Estimated by a model fitted to DFT

Formula & Symmetry & Case & Functional & Remark & Result \\
\hline
alpha-quartz SiO2 & P3221 & Be on Si's site next to interstitial Na & estimated hybrid DFT (HSE06) & - & binding energy of the complex (positive if bound) for ($\mathrm{Be_{Si}}$-$\mathrm{Na_{i}}$) (q = +1) formed from $\mathrm{Be_{Si}}$ (q = 0) + $\mathrm{Na_{i}}$ (q = +1) 0.67 eV \\
ZnTe & F-43m & Si migration by the vacancy mechanism, zinc-blende, on Te's site, paired with a vacancy of Te, charge +2 & estimated hybrid DFT (HSE06) & - & migration barrier 1.48 eV \\
o-HfO$_2$ & No. 29 & $\mathrm{W_{Hf}}$–$\mathrm{Lu_{Hf}}$ & ML-estimated hybrid DFT (HSE06) & - & binding energy of the complex (positive if bound) for ($\mathrm{Lu_{Hf}}$-$\mathrm{W_{Hf}}$) (q = -5) formed from $\mathrm{Lu_{Hf}}$ (q = -1) + $\mathrm{W_{Hf}}$ (q = -4) -0.38 eV \\
4H-SiC & - & $\mathrm{Mn_{i}}$–$\mathrm{H_{i}}$ & estimated hybrid DFT (HSE06) & - & binding energy of the complex (positive if bound) for ($\mathrm{H_{i}}$-$\mathrm{Mn_{i}}$) (q = +1) formed from $\mathrm{H_{i}}$ (q = +1) + $\mathrm{Mn_{i}}$ (q = 0) 1.89 eV \\
2H-AlN & - & $\mathrm{Mn_{Al}}$–$\mathrm{Hf_{Al}}$ & ML-predicted hybrid DFT (HSE06) & - & binding energy of the complex (positive if bound) for ($\mathrm{Hf_{Al}}$-$\mathrm{Mn_{Al}}$) (q = +2) formed from $\mathrm{Hf_{Al}}$ (q = +1) + $\mathrm{Mn_{Al}}$ (q = +1) -0.36 eV \\
c-In$_2$O$_3$ & - & $\mathrm{Fe_{In}}$–$\mathrm{Al_{In}}$ & estimated hybrid DFT (HSE06) & shallow levels aren't counted & E(1+/0) - E$_{VBM}$ 0.64 eV \\
rutile TiO$_2$ & - & $\mathrm{C_{i}}$–$\mathrm{C_{O}}$ & surrogate hybrid DFT (HSE06) & - & binding energy of the complex (positive if bound) for ($\mathrm{C_{O}}$-$\mathrm{C_{i}}$) (q = +6) formed from $\mathrm{C_{O}}$ (q = +4) + $\mathrm{C_{i}}$ (q = +2) 0.89 eV \\
rock-salt MgO & - & $\mathrm{S_{O}}$–$\mathrm{K_{Mg}}$ & ML-hybrid DFT (HSE06) & shallow levels aren't counted & E(5+/4+) - E$_{VBM}$ 0.03 eV \\
diamond cubic Si & - & $\mathrm{Na_{i}}$–$\mathrm{N_{i}}$ & estimated hybrid DFT (HSE06) & - & binding energy of the complex (positive if bound) for ($\mathrm{N_{i}}$-$\mathrm{Na_{i}}$) (q = 0) formed from $\mathrm{N_{i}}$ (q = -1) + $\mathrm{Na_{i}}$ (q = +1) 1.2 eV \\
zinc-blende GaAs & No. 216 & $\mathrm{Ta_{Ga}}$–$\mathrm{Cu_{Ga}}$ & ML-estimated hybrid DFT (HSE06) & - & binding energy of the complex (positive if bound) for ($\mathrm{Cu_{Ga}}$-$\mathrm{Ta_{Ga}}$) (q = -1) formed from $\mathrm{Cu_{Ga}}$ (q = -2) + $\mathrm{Ta_{Ga}}$ (q = +1) 0.66 eV \\
HfZrO4 & Pc & Be on Hf's site next to a vacancy of Zr, an ordered alloy & ML-estimated hybrid DFT (HSE06) & shallow levels aren't counted & E(2−/3−) - E$_{VBM}$ 2 eV \\
α-quartz GeO$_2$ & No. 152 & $\mathrm{W_{i}}$ diffusion, 6+ charge state & ML-predicted DFT (r2SCAN) & - & migration barrier 1.8 eV \\
cubic Y$_2$O$_3$ & No. 206 & $\mathrm{V_{O}}$–$\mathrm{Mg_{Y}}$ & ML-estimated hybrid DFT (HSE06) & shallow levels aren't counted & E(0/1−) - E$_{VBM}$ 4.72 eV \\
h-BN & - & $\mathrm{Nb_{B}}$–$\mathrm{Mo_{B}}$ & ML-estimated hybrid DFT (HSE06) & - & binding energy of the complex (positive if bound) for ($\mathrm{Mo_{B}}$-$\mathrm{Nb_{B}}$) (q = +4) formed from $\mathrm{Mo_{B}}$ (q = +2) + $\mathrm{Nb_{B}}$ (q = +2) -1.8 eV \\
ceria (CeO$_{2}$) & - & Ce-site Ag neighboring Ce-site W & surrogate hybrid DFT (HSE06) & shallow levels aren't counted & E(3+/2+) - E$_{VBM}$ 0.36 eV \\
monoclinic ZrO$_2$ & No. 14 & $\mathrm{Zn_{Zr}}$–$\mathrm{Hf_{Zr}}$ & estimated hybrid DFT (HSE06) & - & binding energy of the complex (positive if bound) for ($\mathrm{Hf_{Zr}}$-$\mathrm{Zn_{Zr}}$) (q = 0) formed from $\mathrm{Hf_{Zr}}$ (q = 0) + $\mathrm{Zn_{Zr}}$ (q = 0) 0.07 eV \\
Si3N4 & P63/m & C migration by the interstitial mechanism, β-phase, charge -2 & ML-estimated DFT (r2SCAN) & - & migration barrier 1.17 eV \\
corundum (Al$_2$O$_3$) & - & $\mathrm{Si_{Al}}$–$\mathrm{Li_{Al}}$ & ML-estimated hybrid DFT (HSE06) & - & binding energy of the complex (positive if bound) for ($\mathrm{Li_{Al}}$-$\mathrm{Si_{Al}}$) (q = 0) formed from $\mathrm{Li_{Al}}$ (q = -1) + $\mathrm{Si_{Al}}$ (q = +1) 0.79 eV \\
wurtzite GaN & No. 186 & $\mathrm{O_{i}}$–$\mathrm{F_{N}}$ & ML-predicted hybrid DFT (HSE06) & - & binding energy of the complex (positive if bound) for ($\mathrm{F_{N}}$-$\mathrm{O_{i}}$) (q = 0) formed from $\mathrm{F_{N}}$ (q = +2) + $\mathrm{O_{i}}$ (q = -2) 4.31 eV \\
monoclinic Ga$_2$O$_3$ & - & $\mathrm{N_{i}}$–$\mathrm{Na_{Ga}}$ & ML-estimated hybrid DFT (HSE06) & shallow levels aren't counted & E(1−/2−) - E$_{VBM}$ 3.46 eV \\
cubic diamond (C) & - & $\mathrm{V_{C}}$–$\mathrm{B_{C}}$ & ML-hybrid DFT (HSE06) & shallow levels aren't counted & E(2−/3−) - E$_{VBM}$ 4.78 eV \\
2H-MoS$_2$ & No. 194 & $\mathrm{Li_{i}}$–$\mathrm{H_{i}}$ & estimated hybrid DFT (HSE06) & shallow levels aren't counted & E(2+/0) - E$_{VBM}$ 0.44 eV \\